Estimated by a model fitted to DFT

Formula & Functional & Remark & Result \\
\hline
In4Te3 (010) (Pnnm) on top of ScAuSn (110) (F-43m) & surrogate r2SCAN+rVV10 & - & ideal work of separation (W_sep) 0.99 J m-2 \\
NiSi (001) (Pnma) on top of TiO (20-1) (C2/m) & surrogate r2SCAN+rVV10 & - & ideal work of separation (W_sep) 2.57 J m-2 \\
R-3m RbSmO2(10-11) on P63mc BeO(10-10) & surrogate r2SCAN+rVV10 & - & ideal work of separation (W_sep) 0.27 J m-2 \\
LiC (011) (Immm) on top of GaGeTe (0001) (R-3m) & surrogate r2SCAN+rVV10 & - & ideal work of separation (W_sep) 0.3 J m-2 \\
CuI (100) (F-43m) on top of Cu2ZnGeTe4 (001) (I-4) & surrogate r2SCAN+rVV10 & - & ideal work of separation (W_sep) 0.54 J m-2 \\
InAs (110) (F-43m) on top of ZrO2 (100) (Pca21) & surrogate r2SCAN+rVV10 & - & ideal work of separation (W_sep) 0.53 J m-2 \\
Fm-3m SrS(100) on R-3 CrCl3(0001) & surrogate r2SCAN+rVV10 & - & ideal work of separation (W_sep) 0.26 J m-2 \\
Fm-3m CoSi2(110) on R-3m B6As(01-12) & surrogate r2SCAN+rVV10 & this method failed a lab check: work of separation & ideal work of separation (W_sep) 3.15 J m-2 \\
Rh (100) (Fm-3m) on top of Nb3Ge (100) (Pm-3n) & surrogate r2SCAN+rVV10 & - & ideal work of separation (W_sep) 5.37 J m-2 \\
R-3m PdCoO2(0001) on P63/mmc Cr2AlC(0001) & surrogate r2SCAN+rVV10 & - & ideal work of separation (W_sep) 6.7 J m-2 \\
Sn (100) (I41/amd) on top of MgI2 (01-11) (P-3m1) & surrogate r2SCAN+rVV10 & this method failed a lab check: work of separation & ideal work of separation (W_sep) 0.26 J m-2 \\
MgAg (100) (Pm-3m) on top of LaOCl (001) (P4/nmm) & surrogate r2SCAN+rVV10 & this method failed a lab check: work of separation & ideal work of separation (W_sep) 0.33 J m-2 \\
Pt3Sn (111) bonded to Nb2C (0001) & surrogate r2SCAN+rVV10 & this method has passed no lab check, and failed one on pairs that react & separation work 4.78 J m-2 \\
MoP2 (010) (Cmc21) on top of Nb2C (201) (Pnma) & surrogate r2SCAN+rVV10 & - & ideal work of separation (W_sep) 3.68 J m-2 \\
HfSi (001) (Pnma) on top of Pt (110) (Fm-3m) & surrogate r2SCAN+rVV10 & - & ideal work of separation (W_sep) 5.03 J m-2 \\
TiB2 (10-12) (P6/mmm) on top of Pt2B (0001) (P63/mmc) & surrogate r2SCAN+rVV10 & - & ideal work of separation (W_sep) 3.84 J m-2 \\
NaLuS2 (10-14) (R-3m) on top of SrTiO3 (100) (Pm-3m) & surrogate r2SCAN+rVV10 & - & ideal work of separation (W_sep) 1.65 J m-2 \\
Ti (0001) (P63/mmc) on top of Mo (100) (Im-3m) & surrogate r2SCAN+rVV10 & - & ideal work of separation (W_sep) 5.34 J m-2 \\
P4mm BaTiO3(100) on Pnnm OsP2(101) & surrogate r2SCAN+rVV10 & - & ideal work of separation (W_sep) 1.76 J m-2 \\
Ta2AlC (0001) (P63/mmc) on top of MoO2 (100) (P42/mnm) & surrogate r2SCAN+rVV10 & - & ideal work of separation (W_sep) 3.79 J m-2 \\
MoO2 (010) (P21/c) on top of ZrIr3 (110) (Pm-3m) & surrogate r2SCAN+rVV10 & - & ideal work of separation (W_sep) 2.29 J m-2 \\
P21/m ZrTe3(001) on I41/a SrZnF4(001) & surrogate r2SCAN+rVV10 & this method failed a lab check: work of separation & ideal work of separation (W_sep) 0.3 J m-2 \\
Nb2B3 (010) (Cmcm) on top of ZrN (100) (Fm-3m) & surrogate r2SCAN+rVV10 & - & ideal work of separation (W_sep) 5.27 J m-2 \\
LuIr2 (110) (Fd-3m) on top of MgB2 (10-11) (P6/mmm) & surrogate r2SCAN+rVV10 & - & ideal work of separation (W_sep) 3.67 J m-2 \\
Fm-3m TbTe(100) on Pm-3m Ca3BiN(100) & surrogate r2SCAN+rVV10 & this method failed a lab check: work of separation & ideal work of separation (W_sep) 0.89 J m-2 \\
Nb3Ge (100) (Pm-3n) on top of W (100) (Im-3m) & surrogate r2SCAN+rVV10 & - & ideal work of separation (W_sep) 5.7 J m-2 \\
TbZn (110) (Pm-3m) on top of RbHoO2 (0001) (R-3m) & surrogate r2SCAN+rVV10 & this method failed a lab check: work of separation & ideal work of separation (W_sep) 0.32 J m-2 \\
P213 FeSi(110) on Pm-3m KHgF3(110) & surrogate r2SCAN+rVV10 & - & ideal work of separation (W_sep) 2.51 J m-2 \\
YCu5 (11-21) (P6/mmm) on top of NbGe2 (0001) (P6222) & surrogate r2SCAN+rVV10 & - & ideal work of separation (W_sep) 3.04 J m-2 \\
PdAs2 (100) (Pa-3) on top of GaP (100) (F-43m) & surrogate r2SCAN+rVV10 & this method failed a lab check: work of separation & ideal work of separation (W_sep) 1.45 J m-2 \\
TiN (100) (Fm-3m) on top of K3OI (100) (Pm-3m) & surrogate r2SCAN+rVV10 & this method failed a lab check: work of separation & ideal work of separation (W_sep) 1.01 J m-2 \\
TaTe2 (20-1) (C2/m) on top of TiAl (001) (P4/mmm) & surrogate r2SCAN+rVV10 & - & ideal work of separation (W_sep) 2.12 J m-2 \\